A fitted model's guesses for real and hypothetical materials (not simulated directly).

formula, method, remark, predicted Tauc gap [eV]
"melt-quenched amorphous silicon lanthanum oxynitride (La/(Si+La) = 0.35, N/(N+O) = 0.22)", ML-r2SCAN with HSE06's shift, a learned potential made the glass; this method failed a lab check, 4.99
melt-quenched amorphous In₀.₆₂Al₀.₂₇Ga₀.₁₁O₁.₅, ML-r2SCAN with HSE06's shift, a learned potential made the glass; this method failed a lab check, 2.63
melt-quenched amorphous Hf₀.₃₈Zr₀.₂₈Si₀.₂₁Mg₀.₁₃O₁.₈₇, ML-r2SCAN with HSE06's shift, a learned potential made the glass; this method failed a lab check, 5.49
amorphous In46Al27Ga15Ni12 oxide, ML-r2SCAN with HSE06's shift, a learned potential made the glass; this method failed a lab check, 2.82
melt-quenched amorphous Al₀.₈₁Zn₀.₁₉O₁.₄₁, ML-r2SCAN with HSE06's shift, a learned potential made the glass; this method failed a lab check, 4.55
amorphous S11Mg12Se77, ML-r2SCAN with HSE06's shift, a learned potential made the glass; this method failed a lab check, 1.61
melt-quenched amorphous Hf₀.₄₉La₀.₄₂Ta₀.₀₉O₁.₈₄, ML-r2SCAN with HSE06's shift, a learned potential made the glass; this method failed a lab check, 5.27
melt-quenched amorphous Ge₀.₅₈S₀.₄₂, ML-r2SCAN with HSE06's shift, a learned potential made the glass; this method failed a lab check, 0.64
"melt-quenched amorphous aluminum silicon hafnium lanthanum oxynitride (Si/(Al+Si+Hf+La) = 0.29, Hf/(Al+Si+Hf+La) = 0.28, La/(Al+Si+Hf+La) = 0.14, N/(N+O) = 0.46)", ML-r2SCAN with HSE06's shift, a learned potential made the glass; this method failed a lab check, 4.05
melt-quenched amorphous B₀.₅₅Si₀.₃₈P₀.₀₇O₁.₇₆, ML-r2SCAN with HSE06's shift, a learned potential made the glass; this method failed a lab check, 8.05
amorphous Ca85Si15 oxide, ML-r2SCAN with HSE06's shift, a learned potential made the glass; this method failed a lab check, 4.81
"melt-quenched amorphous aluminum zirconium oxynitride (Zr/(Al+Zr) = 0.4, N/(N+O) = 0.41)", ML-r2SCAN with HSE06's shift, a learned potential made the glass; this method failed a lab check, 3.68
melt-quenched amorphous Al₀.₉Lu₀.₁Ox, ML-r2SCAN with HSE06's shift, a learned potential made the glass; this method failed a lab check, 5.66
melt-quenched amorphous Ge₀.₁₇Sb₀.₁₂Te₀.₆₂Se₀.₀₉, ML-r2SCAN with HSE06's shift, a learned potential made the glass; this method failed a lab check, 0.64
melt-quenched amorphous Nb₀.₄₃Ti₀.₃₇Si₀.₂O₂.₂₁, ML-r2SCAN with HSE06's shift, a learned potential made the glass; this method failed a lab check, 4.21
melt-quenched amorphous Ga₀.₀₉Si₀.₀₇Se₀.₈₄, ML-r2SCAN with HSE06's shift, a learned potential made the glass; this method failed a lab check, 1.42